Estimates, from a fitted model

compound | ML-estimated temperature of fusion [kelvin]
Mg$_{2}$In 733
Tl$_{2}$Ge(PS$_{3}$)$_{2}$ (P$\bar{3}$) 740
Na2FeTeSe 1064
Li$_{8}$ZnO$_{6}$ 1371
Co$_{3}$SbS$_{4}$Cl (P6$_{3}$mc) 1140
TmNi2In 1530
K$_{3}$Mo$_{2}$ (C2/c) 716
SeF$_{4}$ (selenium(IV) fluoride) 250
V$_{2}$Te$_{3}$O$_{11}$ 958
BRh$_{2}$ (I4/mcm) 1616
K$_{0.34}$Rb$_{0.66}$Cl (Fm$\bar{3}$m) 929
K$_{2}$H$_{5}$Cl$_{7}$ 334
Sr$_{7}$Cu$_{2}$ (P$\bar{3}$m1) 810
ScCr$_{2}$ 1735
Cs$_{2}$ZnGeSe$_{4}$ 1038
Ta$_{6}$Cu$_{23}$ 1377